Source of all values: a machine-learned model estimating the named method's output, not calculations or measurements. Some random noise has been added.

Estimated HSE06 binding energy (positive if they attract) (between neutral defects) for the Mn_Si-Cr_i associate in diamond cubic Si (Fd-3m, no. 227): 2.3 eV.
Property: association energy (energy released on pairing) for neutral pair from neutral constituents; system: interstitial Cu next to interstitial F in diamond-cubic Ge (Fd-3m); estimated HSE06 value: about 0.7 eV.
For the binding energy (positive if they attract) (between neutral defects) for the N–Au complex (NSi–AuSi) in silicon, the estimated HSE06 value is 1.94 eV.
We report the estimated HSE06 binding energy (positive if they attract) (between neutral defects) for Se on Si's site next to interstitial Sc in zinc-blende SiGe (F-43m, an ordered alloy) as 1.5 eV.
Applied to the complex formed when the Hf_i defect joins a single S2V defect in diamond cubic elemental silicon (Fd-3m, no. 227), estimated HSE06 gives the neutral-interstitial binding energy as about 2.35 eV.
The entry for a pair made of the hydrogen interstitial and the manganese interstitial in germanium (Ge) records the estimated HSE06 binding energy E_b (neutral defects, > 0 is attractive) as 2.32 eV.
According to estimated HSE06, the pairing energy (neutral pair from neutral constituents, positive if bound) for interstitial Ta next to interstitial Zr in diamond-cubic Ge (Fd-3m) equals about 1.52 eV.
